Machine-learning estimates, not calculations

Cmcm VB(010)/R3̄m RbLuSe₂(101̄4) stack by ML-estimated r²SCAN+rVV10 (remark: this method failed a lab check: work of separation) → work of separation 1.24 J/m²
P6₃/mmc Ti₂GaN(0001)/Cmc2₁ Si₂N₂O(110) stack by ML-estimated r²SCAN+rVV10 (remark: this method failed a lab check: work of separation) → work of separation 3.01 J/m²
Pm3̄n Nb₃Te(111)/Cmcm Hf₃AlN(001) stack by ML-estimated r²SCAN+rVV10 → work of separation 3.3 J/m²
P-6m2 MoC(10-10) on R-3c Zr3O(0001) by ML-estimated r²SCAN+rVV10 → work of separation 5.7 J/m²
P4₂/mnm Ti₂N(210)/P6₃/mmc Re(101̄0) stack by ML-estimated r²SCAN+rVV10 → work of separation 4.99 J/m²
I4/mmm In(101)/P4₁32 Ta₃Al₂C(100) stack by ML-estimated r²SCAN+rVV10 → work of separation 2.52 J/m²
Cmm2 V₂MoO₈(010)/I4₁/a BaWO₄(112) stack by ML-estimated r²SCAN+rVV10 → work of separation 0.88 J/m²
P212121 BeO2H2(001) on R-3m YOF(0001) by ML-estimated r²SCAN+rVV10 → work of separation 0.64 J/m²
P6/mmm LaGa2(10-12) on Pbcn FeAl3Si2(001) by ML-estimated r²SCAN+rVV10 → work of separation 2.63 J/m²
P3̄m1 ZrTe₂(0001)/P6₃/mmc WS₂(0001) stack by ML-estimated r²SCAN+rVV10 (remark: this method failed a lab check: work of separation) → work of separation 0.26 J/m²
Pm3̄m SmRh(110)/P3̄m1 La₂O₃(011̄1) stack by ML-estimated r²SCAN+rVV10 (remark: this method failed a lab check: work of separation) → work of separation 1.43 J/m²
I4/mcm Ta2Si(112) on Ibam V6Si5(110) by ML-estimated r²SCAN+rVV10 → work of separation 4.34 J/m²
R3̄c AlF₃(011̄2)/Pnma SrCaGe(100) stack by ML-estimated r²SCAN+rVV10 → work of separation 0.79 J/m²
Cmcm Ta₃N₅(001)/R3̄m RbTmO₂(101̄4) stack by ML-estimated r²SCAN+rVV10 → work of separation 1.34 J/m²
Pm-3m TiRe(100) on P42/mmc PtS(001) by ML-estimated r²SCAN+rVV10 (remark: this method failed a lab check: work of separation) → work of separation 4.11 J/m²
Fm-3m Fe3Si(110) on P4/mcc TaTe4(110) by ML-estimated r²SCAN+rVV10 → work of separation 1.53 J/m²